Estimates for ideal, clean interfaces

1. tantalum disilicide (10$\bar{1}$0) (P6$_{4}$22) on copper dialuminide (101) (I4/mcm): surrogate r²SCAN+rVV10 work of separation per unit area 2.95 J m-2
2. P63/mmc Ru(10-10) on Pm-3m HoHg(110): surrogate r²SCAN+rVV10 work of separation per unit area 3.61 J m-2
3. zirconium nitride (100) (Fm$\bar{3}$m) on AlGaN$_{2}$(010) (Pmc2$_{1}$) [wurtzite (10-10)]: surrogate r²SCAN+rVV10 (remark: this method failed a lab check: work of separation) work of separation per unit area 1.84 J m-2
4. Ta$_{2}$Ni(110) (I4/mcm) on hafnium diboride (10$\bar{1}$1) (P6/mmm): surrogate r²SCAN+rVV10 work of separation per unit area 5.1 J m-2
5. chromium tetraboride (101) (Pnnm) on barium titanate (100) (Amm2): surrogate r²SCAN+rVV10 (remark: this method failed a lab check: work of separation) work of separation per unit area 1.83 J m-2
6. P63mc AlN(10-10) on Pnma SrY2O4(001): surrogate r²SCAN+rVV10 work of separation per unit area 1.77 J m-2
7. palladium(100) (Fm$\bar{3}$m) on CuMnAs(001) (P4/nmm): surrogate r²SCAN+rVV10 work of separation per unit area 4.53 J m-2
8. Mo$_{3}$Te$_{4}$(10$\bar{1}$1) (R$\bar{3}$) on pentatitanium trisilicide (10$\bar{1}$0) (P6$_{3}$/mcm): surrogate r²SCAN+rVV10 work of separation per unit area 2.16 J m-2
9. C2/m CuAl(10-1) on Cmcm BaCu4S3(010): surrogate r²SCAN+rVV10 (remark: this method failed a lab check: work of separation) work of separation per unit area 1.36 J m-2
10. CoPt(001) (P4/mmm) on cesium hexachloroplumbate(IV) (111) (Fm$\bar{3}$m): surrogate r²SCAN+rVV10 (remark: this method failed a lab check: work of separation) work of separation per unit area 1.95 J m-2
11. MgAg(111) (Pm$\bar{3}$m) on BiCuS$_{2}$(100) (Pnma): surrogate r²SCAN+rVV10 (remark: this method failed a lab check: work of separation) work of separation per unit area 1.44 J m-2
12. Y$_{3}$Ge$_{5}$(011) (Fdd2) on diniobium carbide (011) (Pnma): surrogate r²SCAN+rVV10 work of separation per unit area 2.9 J m-2
13. hafnium nitride (100) (Fm$\bar{3}$m) on calcium orthostannate (010) (Pbam): surrogate r²SCAN+rVV10 (remark: this method failed a lab check: work of separation) work of separation per unit area 2.72 J m-2
14. HoTl(100) (Pm$\bar{3}$m) on yttrium fluoride (111) (Pnma): surrogate r²SCAN+rVV10 (remark: this method failed a lab check: work of separation) work of separation per unit area 1.29 J m-2
15. cobalt(110) (Fm$\bar{3}$m) on Nb$_{3}$B$_{4}$(001) (Immm): surrogate r²SCAN+rVV10 work of separation per unit area 4.13 J m-2
16. Gd$_{2}$BiO$_{2}$(001) (I4/mmm) on RbHoSe$_{2}$(10$\bar{1}$1) (R$\bar{3}$m): surrogate r²SCAN+rVV10 (remark: this method failed a lab check: work of separation) work of separation per unit area 1.22 J m-2
17. tungsten disilicide (001) (I4/mmm) on tantalum diboride (10$\bar{1}$1) (P6/mmm): surrogate r²SCAN+rVV10 work of separation per unit area 2.71 J m-2
18. Fddd RuAl2(001) on Cmc21 BaMgF4(010): surrogate r²SCAN+rVV10 work of separation per unit area 0.48 J m-2
19. Ti$_{2}$AlC(0001) (P6$_{3}$/mmc) on magnesium oxide (100) (Fm$\bar{3}$m): surrogate r²SCAN+rVV10 (remark: this method failed a lab check: work of separation) work of separation per unit area 0.95 J m-2
20. P63/mmc Er(0001) on P42/mnm IrO2(101): surrogate r²SCAN+rVV10 work of separation per unit area 5.81 J m-2
21. pentatitanium trisilicide (10$\bar{1}$0) (P6$_{3}$/mcm) on indium bismuthide (102) (P4/nmm): surrogate r²SCAN+rVV10 work of separation per unit area 2.21 J m-2
22. cobalt disilicide (110) (Fm$\bar{3}$m) on cobalt sulfarsenide (010) (Pca2$_{1}$): surrogate r²SCAN+rVV10 (remark: this method failed a lab check: work of separation) work of separation per unit area 1.91 J m-2
23. TbHg(111) (Pm$\bar{3}$m) on vanadium aluminum carbide (0001) (P6$_{3}$/mmc): surrogate r²SCAN+rVV10 work of separation per unit area 3.3 J m-2
24. YPt$_{3}$(100) (Pm$\bar{3}$m) on platinum silicide (100) (Pnma): surrogate r²SCAN+rVV10 work of separation per unit area 4.14 J m-2
25. P63/mmc Nb2GaC(0001) on P63mc PbI2(0001) [4H polytype]: surrogate r²SCAN+rVV10 (remark: this method failed a lab check: work of separation) work of separation per unit area 1.14 J m-2
26. F-43m NbFeSb(110) on P4mm BaTiO3(100): surrogate r²SCAN+rVV10 work of separation per unit area 1.74 J m-2
27. scandium(0001)–yttrium fluoride (111) interface: surrogate r²SCAN+rVV10 (remark: this method failed a lab check: a work of adhesion's change between two substrates) interface separation energy 1.22 J m-2
28. Ru$_{2}$Si(001) (Pnma) on cesium dichloroiodide (01$\bar{1}$2) (R$\bar{3}$m): surrogate r²SCAN+rVV10 (remark: this method failed a lab check: work of separation) work of separation per unit area 1.5 J m-2
29. Pt$_{2}$Ge(10$\bar{1}$1) (P$\bar{6}$2m) on aluminum(111) (Fm$\bar{3}$m): surrogate r²SCAN+rVV10 work of separation per unit area 3.44 J m-2
30. Ga(010) on YAlO3(010) (orthorhombic perovskite structure): surrogate r²SCAN+rVV10 (remark: this method failed a lab check: a work of adhesion's change between two substrates) interface separation energy 1.84 J m-2
31. Bi$_{4}$Se$_{3}$(0001) (R$\bar{3}$m) on silver aluminum telluride (101) (I$\bar{4}$2d): surrogate r²SCAN+rVV10 (remark: this method failed a lab check: work of separation) work of separation per unit area 0.32 J m-2
32. barium titanate (100) (Amm2) on AlInAs$_{2}$(001) (P$\bar{4}$m2) [zincblende (100)]: surrogate r²SCAN+rVV10 work of separation per unit area 1.2 J m-2